Output of a DFT surrogate for possibly hypothetical materials.

Crystal; Method; Remark; n-SBH [eV]
Nb(110) on a CuNbO3(021) substrate; ML-r²SCAN+rVV10 with HSE06 band edges; this method failed a lab check; 0.41
Pm-3m LaMg(100) on P4/nmm PrOI(001); ML-r²SCAN+rVV10 with HSE06 band edges; "this method failed a lab check; 4f levels left out"; 0.45
Pm-3m HoMg(110) on F-43m LuTaBi(110); ML-r²SCAN+rVV10 with HSE06 band edges; "this method failed a lab check; 4f levels left out"; 0.34
VTc(110) on a Ca2MgWO6(100) [Fm-3m] substrate; ML-r²SCAN+rVV10 with HSE06 band edges; this method failed a lab check; 0.69